Predictions of a model fitted to DFT for materials that may not exist

Q: What does ML-r2SCAN give for AlAs(001) contacted by Ta5B6?
A: The interface energy is 1.93 J/m².

Task: estimate the ML-r²SCAN, quasi-harmonic to first order result for Fe3IrRuPt3 (Amm2, no. 38).
Answer: mean linear thermal expansion at 300 K by r2SCAN 9.4 10⁻⁶/K